Estimates for ideal, clean interfaces

ML-predicted r2SCAN+rVV10 predicts that hexagonal TaSi2(0001) on top of cubic YPt3(100) has a W_sep of 4.93 J/m^2.

ML-predicted r2SCAN+rVV10 gives hexagonal PdTe(10-10) on top of cubic CrN(100) (remark: this method failed a lab check: work of separation) a W_sep of 0.81 J/m^2.

ML-predicted r2SCAN+rVV10 predicts that bct In(001) on top of cubic TiN(100) has a W_sep of 0.92 J/m^2.

ML-predicted r2SCAN+rVV10 predicts that Sr(111) on Si-ended Mo5Si3(110) (W5Si3 structure) (remark: this method has passed no lab check, and failed one on pairs that react) has a W_sep of 1.81 J/m^2.

ML-predicted r2SCAN+rVV10 gives tetragonal Sn(110) on top of orthorhombic Ag3Sn(021) a W_sep of 1.26 J/m^2.

ML-predicted r2SCAN+rVV10 predicts that Fd-3m HfW2(110) on F-43m GaN(110) (remark: this method failed a lab check: work of separation) has a W_sep of 3.98 J/m^2.

ML-predicted r2SCAN+rVV10 predicts that Co(0001)/rutile-structured IrO2(101) (remark: this method has passed no lab check, and failed one on pairs that react) has a W_sep of 3.27 J/m^2.

ML-predicted r2SCAN+rVV10 predicts that ε-Ni3N(10-11) on top of tetragonal Mo3B2(201) has a W_sep of 4.64 J/m^2.